Machine-learning estimates, not calculations

crystal; method; remark; result
cubic Ar(111) grown on cubic ScAuSn(110); ML-r2SCAN+rVV10; -; ideal work of separation (W_sep) 0.19 J m-2
F-43m InP(110) on I4/m Ba2CaWO6(101); ML-r2SCAN+rVV10; -; ideal work of separation (W_sep) 0.81 J m-2
Sc(0001) on HfO2(101) (tetragonal zirconia structure); ML-r2SCAN+rVV10; this method failed a lab check: a work of adhesion's change between two substrates; separation work 2.15 J m-2
cubic Ir(110) grown on hexagonal Nb3S4(10-10); ML-r2SCAN+rVV10; -; ideal work of separation (W_sep) 2.94 J m-2
hexagonal Ta4AlC3(0001) grown on cubic HfRu(110); ML-r2SCAN+rVV10; -; ideal work of separation (W_sep) 4.61 J m-2
tetragonal NbAs(101) grown on tetragonal CrO2(100); ML-r2SCAN+rVV10; -; ideal work of separation (W_sep) 1.85 J m-2
cubic YbHg(110) grown on cubic ScAs(100); ML-r2SCAN+rVV10; -; ideal work of separation (W_sep) 1.44 J m-2
B2 NdZn(111) grown on hexagonal Sr(0001); ML-r2SCAN+rVV10; -; ideal work of separation (W_sep) 1.44 J m-2